Estimates, from a fitted model

For each compound: ML-estimated band gap [electron-volts]; ML-estimated formation enthalpy [eV/atom]
CdCu3O4, 1.3 -0.9
Cs2Sn0.91In0.1I5.9, 1.2 -1.1
Er2(MoSe4)3, 1.1 -0.8
CaHf(AlO3)2, 6.7 -3.6
Sc2Te2.95Se0.05O9, 3.9 -2.1
AsSeTlS, 1.7 -0.26
Sr2ErSbSe6, 1.3 -1.5
Ce0.06Y0.94LuO3 (P-3m1, #164), 5.3 -4.0
H0.4Li0.6HoS2, 3.1 -1.9
Be6Cd8Si7S2O26, 4.7 -2.5
Ba(ZnN)2, 1.4 -0.46
K4Eu0.95Ba0.05P2S8, 2.5 -1.3
Bi2Se3Co0.0375Cu0.0125, 0.53 -0.30
KAgBr2, 3.6 -1.3
MgBe1.8Cd0.2P2, 1.8 -0.56
CuO0.99F0.01 (P63mc, #186), 1.6 -0.8
Rb2V0.85Sb0.15AgS4, 1.8 -1.0
Ca3CoGe6As7, 0.8 -0.47
KGeAuSe3, 1.9 -0.57
CaAl2SnSe6, 2.1 -1.1
K2Mg3S4 (P2/c, #13), 4.3 -1.6
Cs6ZnS4, 3.1 -1.3
ZnO0.9S0.1P0.08, 2.9 -1.7
RbNaSe, 2.7 -1.3
Rb2Pd3Br8 (R3m, #160), 1.6 -1.0
Sm3Al(SO)3, 2.9 -3.0
Ba0.04Sn0.96Te, 0.26 -0.35
Ga0.2Al0.8Sb (F-43m, #216), 1.4 -0.26
Bi0.21Sb1.79Te3, 0.22 -0.13
Nb2.99Ta0.01Br8, 0.32 -1.1
Ga1.2Fe0.8O3, 2.4 -2.0
CdBr4Cl2, 2.6 -0.62